Estimated by a model fitted to DFT

- monoclinic HfO2, Ca at a Hf site paired with a Ni_i interstitial: ML-predicted HSE06 (remark: shallow levels aren't counted) depth of the -1/-2 level below the CBM 1.85 eV
- monoclinic ZrO2 (P21/c), Fe on Zr's site next to La on Zr's site: ML-HSE06 (remark: shallow levels aren't counted) -2/-3 thermodynamic level (from VBM) 3.61 eV
- TiO2 (I41/amd), W migration by the interstitial mechanism, anatase, charge +2: surrogate r2SCAN rate-limiting migration barrier 1.76 eV
- bixbyite In2O3, S at an O site beside N in place of one O atom: surrogate HSE06 binding energy (positive if they attract) (N_O(+3) + S_O(+2) → N_O–S_O(+5)) -0.35 eV
- zinc-blende ZnS (F-43m), K at an interstitial site immediately neighbouring the B-on-Zn substitution: estimated HSE06 binding energy for B_Zn(+1) + K_i(+1) → B_Zn–K_i(+2) -0.13 eV
- GeO2 (P3121), diffusing H interstitials with charge -1, α-quartz: ML-estimated r2SCAN energy barrier for diffusion (excluding formation) 0.7 eV
- silicon, Cr on Si's site next to N on Si's site: ML-predicted HSE06 (remark: shallow levels aren't counted) transition level above valence band (0/-1) 1.02 eV
- β-Ga2O3, 1NN complex of substitutional Zr on the Ga site with a single Be interstitial: ML-predicted HSE06 (remark: shallow levels aren't counted) transition level above valence band (+3/+1) 3.6 eV
- 2H-MoS2 (P63/mmc), complex of hafnium replacing a molybdenum atom and a hydrogen interstitial: ML-estimated HSE06 binding energy (Fermi level at the valence band's top) 0.62 eV
- InGaZnO4 (P2/m), Ge on Zn's site next to Li on In's site, an ordered alloy: ML-HSE06 (remark: shallow levels aren't counted) transition level above valence band (+1/0) 0.51 eV
- wurtzite AlN, Ga in place of one Al atom next to a W atom occupying an Al site: ML-predicted HSE06 (remark: shallow levels aren't counted) ε(+1/0) − E_V 3.92 eV
- 4H-SiC, nearest-neighbour configuration of interstitial O and a single Sc atom replacing C: ML-HSE06 equilibrium binding energy at the valence band's top 1.75 eV